Machine-learning estimates, not calculations

Formula  Functional  Remark  Work of interfacial separation [J/m2]
film of cubic YMg(100) on cubic LuRh₂(110)  estimated r2SCAN+rVV10  -  3.93
film of L12 TmIn₃(110) on tetragonal trinickel phosphide (100)  estimated r2SCAN+rVV10  -  2.82
film of trigonal Ti₆O(0001) on tetragonal CoPt(100)  estimated r2SCAN+rVV10  -  5.44
film of CrB-type tantalum monoboride (010) on orthorhombic inverse perovskite Sr₃SiO(010)  estimated r2SCAN+rVV10  this method failed a lab check: work of separation  1.95